Rough figures, taken from calculations and perturbed at random

When the (Si$_{As}$ + V$_{Ga}$) complex in zincblende gallium arsenide is calculated with approximate hybrid DFT (HSE06) (remark: Si_As–v_Ga can rearrange into a lower defect; v_Ga can rearrange into a lower defect), the binding energy of the complex (positive means attraction) for Si$_{As}^{-}$ + V$_{Ga}^{2-}$ → (Si$_{As}$–V$_{Ga}$)$^{3-}$ is -0.13 eV. When the (Ti$_{Hf}$ + V$_{O}$) complex in zircon-type hafnium silicate is calculated with approximate hybrid DFT (HSE06) (remark: some electrons of Ti_Hf–v_O(-3) may be the host's own), the binding energy of the complex (positive means attraction) for Ti$_{Hf}^{-}$ + V$_{O}^{2-}$ → (Ti$_{Hf}$–V$_{O}$)$^{3-}$ is 0.6 eV. When the (Al$_{C}$ + Ge$_{C}$) complex in diamond (carbon) is calculated with approximate hybrid DFT (HSE06), the binding energy of the complex (positive means attraction) for Al$_{C}^{0}$ + Ge$_{C}^{0}$ → (Al$_{C}$–Ge$_{C}$)$^{0}$ is -0.74 eV. We ran approximate hybrid DFT (HSE06) on Sn on In's site next to a vacancy of Ga in CuAu-I ordered InGaAs2 (P-4m2) (an ordered alloy) (remark: Sn_In–v_Ga can rearrange into a lower defect; v_Ga can rearrange into a lower defect) and found that its binding energy of the complex (positive means attraction) for Fermi level at the valence band maximum is 0.22 eV.